SrSb2O6 (P21/c), at 300 K; ML-r²SCAN; κ_L (isotopically pure) 7 W m⁻¹ K⁻¹
Cs8 Sb4 Sn1 (Fd-3m), temp. 300 K; ML-r²SCAN; κ_L (isotopically pure) 0.4 W m⁻¹ K⁻¹